Calculated results with some random noise added

approximate HSE06 run on ferroelectric orthorhombic HfO2, vacancy left by a missing Hf atom adjacent to substitutional Ti on the Hf site (remark: the host may rearrange around Ti_Hf–v_Hf(0); the host may rearrange around Ti_Hf–v_Hf(-1); Ti_Hf–v_Hf can rearrange into a lower defect) finished: transition level above valence band (0/-1) = 1.8 eV